BeZnS₂ (P-4m2, No. 115) | ML-r²SCAN (remark: without LO-TO splitting) | highest phonon wavenumber at q = 0 (without LO–TO splitting): 560 cm⁻¹